1. FrSr2Ni2F9 in R3m: ML-r2SCAN+U electron effective mass 11 m0
2. C13H9IN2O6 in P-1: ML-r2SCAN+rVV10 electron effective mass 7 m0
3. BaNi2F6 in P-31m: ML-r2SCAN+U electron effective mass 16 m0
4. monoclinic CeCd4Te4Se3 in #11: ML-r2SCAN+rVV10 electron effective mass 16 m0
5. tetragonal K5Y2SiBr3O7 in #81: ML-r2SCAN+rVV10 electron effective mass 1.0 m0
6. orthorhombic palladium tin sulfide PdSnS2 in #53: ML-r²SCAN electron effective mass 0.6 m0
7. Bi2Se2Te in Pmm2: ML-r²SCAN electron effective mass 0.21 m0
8. orthorhombic rubidium titanium phosphide Rb2TiP2 in #72: ML-r2SCAN+rVV10 electron effective mass 1.6 m0
9. rhombohedral rubidium tantalum iodide RbTaI6 in #148: ML-r2SCAN+rVV10 electron effective mass 1.1 m0
10. tetragonal AlZnBF8 in #124: ML-r²SCAN electron effective mass 0.6 m0
11. rhombohedral rubidium cesium magnesium hydride Rb2CsMg3H9 in #166: ML-r²SCAN electron effective mass 0.5 m0
12. trigonal TlVPoSe3S3 in #149: ML-r²SCAN electron effective mass 1.0 m0
13. cubic cobalt tin selenide Co4SnSe8 in #216: ML-r²SCAN electron effective mass 0.3 m0
14. cubic Zn4P6N12O in #217: ML-r²SCAN electron effective mass 0.8 m0
15. monoclinic SnO(OH) in #11: ML-r2SCAN+U+rVV10 electron effective mass 0.7 m0
16. rhombohedral Zr3Ti3TeSeS16 in #166: ML-r2SCAN+rVV10 electron effective mass 0.8 m0
17. rhombohedral arsenic triacetate (C6H9AsO6) in #161: ML-r²SCAN electron effective mass 5 m0
18. trigonal cesium rubidium copper sulfide CsRb2Cu9S6 in #164: ML-r²SCAN electron effective mass 0.5 m0
19. trigonal lithium titanium nitride Li2TiN2 in #164: ML-r²SCAN electron effective mass 0.8 m0
20. rhombohedral K6H4O in #167: ML-r2SCAN+U electron effective mass 0.7 m0
21. tetragonal cesium zinc fluoride Cs3ZnF5 in #140: ML-r²SCAN electron effective mass 0.5 m0
22. KBeAs in C2/m: ML-r²SCAN electron effective mass 0.8 m0
23. monoclinic LuScCoCO6 in #8: ML-r2SCAN+U electron effective mass 13 m0
24. monoclinic Cd3GeSe2F6 in #12: ML-r²SCAN electron effective mass 0.3 m0
25. rhombohedral zirconium niobium oxide ZrNb2O5 in #148: ML-r2SCAN+rVV10 electron effective mass 3 m0
26. trigonal BiPoCl in #156: ML-r2SCAN+rVV10 electron effective mass 0.16 m0
27. tetragonal indium mercury oxide In2HgO4 in #88: ML-r²SCAN electron effective mass 0.17 m0
28. triclinic C8H10CuN4O6 in #2: ML-r2SCAN+rVV10 electron effective mass 25 m0
29. triclinic NaLuBe2Zn2Si2F20 in #1: ML-r²SCAN electron effective mass 0.7 m0
30. cubic intermetallic NbPtAl in #216: ML-r²SCAN electron effective mass 0.22 m0
31. orthorhombic AgRhGeS4 in #74: ML-r2SCAN+rVV10 electron effective mass 0.4 m0
32. orthorhombic calcium magnesium phosphide Ca2MgP2 in #36: ML-r2SCAN+rVV10 electron effective mass 0.4 m0